Within ML-r²SCAN+rVV10, cubic CdSe(110) on a CrVO4-type InVO$_4$(010) substrate (remark: this method failed a lab check) is found to have a separation work of 0.83 J/m^2.